Surrogate-model predictions for materials that may not exist:

Compound; Space group; Theory; Elastic constant (C13) [GPa]
platinum monogermanide; #2; ML-r2SCAN; 112
calcium gallium platinum oxide Ca₂GaPtO₆; #14; ML-r2SCAN; 129
intermetallic RuGa; #63; ML-r2SCAN; 152
intermetallic Nb₄Ru₅Ga; #123; ML-r2SCAN; 191
intermetallic Ta₆Ga₅; #72; ML-r2SCAN; 106
intermetallic ThNiAl; #189; ML-r2SCAN; 97
intermetallic NaTiBi; #139; ML-r2SCAN+rVV10; 21
BaSrIr2O6; P2/m; ML-r2SCAN+U; 95
C₈H₁₃BrO₂; #4; ML-r2SCAN+rVV10; 7
intermetallic Zr₂FeNi; #51; ML-r2SCAN; 95
V₉H₈HgCl₅O₃S₂; #4; ML-r2SCAN+rVV10; 24
intermetallic ScZr₂Ru₃; #123; ML-r2SCAN; 94
hafnium titanium iron silicide Hf₁₃Ti₅Fe₃Si₉; #115; ML-r2SCAN; 79
BaSr5S6; C2/m; ML-r2SCAN+rVV10; 35
nickel orthotitanate; #12; ML-r2SCAN+U; 132
ordered GaTe₀.₅S₂.₅; #1; ML-r2SCAN+rVV10; 12
Sr5NSe4; R-3m; ML-r2SCAN; 29
intermetallic NbIn₆Ag₃Bi₂; #8; ML-r2SCAN; 43
scandium iron sulfide ScFeS₃; #15; ML-r2SCAN+U; 46
palladium bismuth selenide Pd₆BiSe₂; #107; ML-r2SCAN; 89
C14H19ClO; P21/m; ML-r2SCAN+rVV10; 7
Ag2HgGe3Te3Se4; Cm; ML-r2SCAN+rVV10; 21
potassium bismuth nickel oxide K₂BiNi₃O₈; #14; ML-r2SCAN+U; 37
C₃H₁₉NSi₂O₁₂P₂; #2; ML-r2SCAN+rVV10; 19